Machine-learning estimates for materials that may not exist (not calculations):

We ran ML-r2SCAN+rVV10 on the TiAl-terminated Ti3AlN (111)/NiAl (110) interface (remark: this method failed a lab check) and found that its work of separation is 4.02 J/m².

We ran ML-r2SCAN+rVV10 on the MoN (10−10)/Ga (010) interface (remark: this method failed a lab check) and found that its work of separation is 1.80 J/m².

When Bi(0001) on YAlO3(100) (orthorhombic perovskite structure) is calculated with ML-r2SCAN+rVV10 (remark: this method failed a lab check), the work of separation is 0.42 J/m².

When the GaN (10−10)/CuAu (101) interface is calculated with ML-r2SCAN+rVV10 (remark: this method failed a lab check), the work of separation is 1.73 J/m².

We ran ML-r2SCAN+rVV10 on the MoO2 (010)/Pd (111) interface (remark: this method failed a lab check) and found that its work of separation is 1.25 J/m².

When the BaO-terminated BaZrO3 (001)/Hf (0001) interface is calculated with ML-r2SCAN+rVV10 (remark: this method failed a lab check), the work of separation is 1.23 J/m².

When the Nb2O5 (110)/Ta (110) interface is calculated with ML-r2SCAN+rVV10 (remark: this method failed a lab check), the work of separation is 2.66 J/m².

We ran ML-r2SCAN+rVV10 on the CaSnO3 (001)/W (110) interface (remark: this method failed a lab check) and found that its work of separation is 3.27 J/m².

When the SnO2 (110)/Os (0001) interface is calculated with ML-r2SCAN+rVV10 (remark: this method failed a lab check), the work of separation is 1.94 J/m².

We ran ML-r2SCAN+rVV10 on the YB6 (111)/Au (001) interface (remark: this method failed a lab check) and found that its work of separation is 1.89 J/m².

When the polar orthorhombic hafnia-type ZrO2 (100)/CuAu (101) interface is calculated with ML-r2SCAN+rVV10 (remark: this method failed a lab check), the work of separation is 0.85 J/m².

We ran ML-r2SCAN+rVV10 on the β-gallia-type Ga2O3 (010)/Zr (0001) interface (remark: this method failed a lab check) and found that its work of separation is 3.85 J/m².

When the NiGe (011)/Cu (001) interface is calculated with ML-r2SCAN+rVV10 (remark: this method failed a lab check), the work of separation is 2.58 J/m².

We ran ML-r2SCAN+rVV10 on the Pb-terminated PbTiO3 (100)/Al3Sc (111) interface (remark: this method failed a lab check) and found that its work of separation is 0.82 J/m².

When W(110) on Ti-ended PbTiO3(100) (tetragonal perovskite structure) is calculated with ML-r2SCAN+rVV10 (remark: this method failed a lab check), the work of separation is 2.28 J/m².

We ran ML-r2SCAN+rVV10 on the Li2CO3 (001)/K (110) interface (remark: this method failed a lab check) and found that its work of separation is 0.19 J/m².